Estimated by a model fitted to DFT

Task: estimate the ML-r2SCAN+rVV10 result for Cr(110) on InTaO4(−111) (wolframite structure) (remark: this method failed a lab check: a work of adhesion's change between two substrates).
Answer: interface separation energy 2.4 J/m²

Q: What does ML-r2SCAN+rVV10 give for P21212 Pd7Se4(100) on I4/mmm Ba4Sb2O(001) (remark: this method failed a lab check: work of separation)?
A: The work of separation per unit area is 1.6 J/m².

Q: What does ML-r2SCAN+rVV10 give for Pmmn Cu3Al(100) on Im-3m Cs(110)?
A: The work of separation per unit area is 1 J/m².

Task: estimate the ML-r2SCAN+rVV10 result for Rh(111) deposited on WSi2(101) (remark: this method has passed no lab check, and failed one on pairs that react).
Answer: interface separation energy 4.7 J/m²

Q: What does ML-r2SCAN+rVV10 give for Im-3m Li(110) on Fd-3m LaRh2(111)?
A: The work of separation per unit area is 1.7 J/m².

Task: estimate the ML-r2SCAN+rVV10 result for rhombohedral Sb(01-15)/trigonal CaIr2P2(10-10) (remark: this method failed a lab check: work of separation).
Answer: work of separation per unit area 1.3 J/m²

Task: estimate the ML-r2SCAN+rVV10 result for P-6m2 LiPd(10-10) on Fm-3m K2SiF6(110) (remark: this method failed a lab check: work of separation).
Answer: work of separation per unit area 0.5 J/m²

Q: What does ML-r2SCAN+rVV10 give for monoclinic HfSe3(001)/tetragonal Cu2WS4(001)?
A: The work of separation per unit area is 0.2 J/m².

Task: estimate the ML-r2SCAN+rVV10 result for P63/mcm Y5Ge3(10-10) on P63/mmc LaSeF(10-10) (remark: this method failed a lab check: work of separation).
Answer: work of separation per unit area 1.4 J/m²

Task: estimate the ML-r2SCAN+rVV10 result for tetragonal CuAu(001)/tetragonal BaCu2O2(001) (remark: this method failed a lab check: work of separation).
Answer: work of separation per unit area 1.7 J/m²

Q: What does ML-r2SCAN+rVV10 give for tetragonal MnPd(110)/hexagonal MgTe(10-10) (remark: this method failed a lab check: work of separation)?
A: The work of separation per unit area is 1.2 J/m².

Q: What does ML-r2SCAN+rVV10 give for orthorhombic Ni2Si(001)/cubic RuAl(110)?
A: The work of separation per unit area is 3.9 J/m².

Q: What does ML-r2SCAN+rVV10 give for cubic LuMg(100)/cubic PbSe(100) (remark: this method failed a lab check: work of separation)?
A: The work of separation per unit area is 2.5 J/m².

Task: estimate the ML-r2SCAN+rVV10 result for Pm-3n Cr3Si(100) on Fm-3m ErSb(100).
Answer: work of separation per unit area 2.8 J/m²

Q: What does ML-r2SCAN+rVV10 give for P3121 Te(10-10) on Fd-3m ZnRh2O4(110)?
A: The work of separation per unit area is 1.7 J/m².

Task: estimate the ML-r2SCAN+rVV10 result for orthorhombic Cu2GeTe3(121)/cubic Pd3Sn(111).
Answer: work of separation per unit area 1.5 J/m²